Neural-network predictions for known or invented materials (not calculations)

Al23.7Hf7.6Si6.9O56.2N5.6 glass; ML-DFT-r2SCAN (remark: a learned potential made the glass); static dielectric constant 9.9
amorphous Hf44La29Ta27 oxide; ML-DFT-r2SCAN (remark: a learned potential made the glass); static dielectric constant 20.7
amorphous Si37Hf35Cu24Nb4 oxide; ML-DFT-r2SCAN (remark: a learned potential made the glass); static dielectric constant 10.5
Si26.3Y12.7Ca2.1O29.5N29.5 glass; ML-DFT-r2SCAN (remark: a learned potential made the glass); static dielectric constant 11.8
non-crystalline zirconium-barium-silicon (43 at.% Zr, 37 at.% Ba and 20 at.% Si, 2.609 g/cm3); ML-DFT-r2SCAN (remark: a learned potential made the glass); static dielectric constant 16.3
Al33.1Hf10.5O28.2N28.2 glass; ML-DFT-r2SCAN (remark: a learned potential made the glass); static dielectric constant 12.9
amorphous Lu73Ca19Co8 oxide; ML-DFT-r2SCAN (remark: a learned potential made the glass); static dielectric constant 15.2
Si35.7Ca1.9O40.6N21.8 glass; ML-DFT-r2SCAN (remark: a learned potential made the glass); static dielectric constant 5.87
Nb/K-doped SiO2 glass (15 cation % Nb and 9 cation % K); ML-DFT-r2SCAN (remark: a learned potential made the glass); static dielectric constant 5.49
amorphous Ta63La20Al17 oxide; ML-DFT-r2SCAN (remark: a learned potential made the glass); static dielectric constant 17.7
Ta4H glass (2.218 g/cm3); ML-DFT-r2SCAN (remark: a learned potential made the glass); static dielectric constant 17.3
La-Hf-Nb-O glass (cation ratio La:Hf:Nb = 40:31:29); ML-DFT-r2SCAN (remark: a learned potential made the glass); static dielectric constant 22.1